Estimated by a model fitted to DFT

A single Na interstitial directly beside Sr on the Al sublattice in θ-Al2O3 was studied in ML-predicted HSE06 (remark: shallow levels aren't counted), where its E(+2/+1) − E_VBM equals 0.32 eV.
Within ML-estimated HSE06, a complex of Hf substituting for Si and Ga occupying one C site at nearest-neighbour separation in 4H-SiC (remark: shallow levels aren't counted) is found to have a transition level above valence band (+2/+1) of 0.23 eV.
Within ML-estimated HSE06, an iron atom at an interstitial site next to a N_i interstitial in polar orthorhombic HfO2 (remark: shallow levels aren't counted) is found to have a 0/-1 thermodynamic level (from VBM) of 3.89 eV.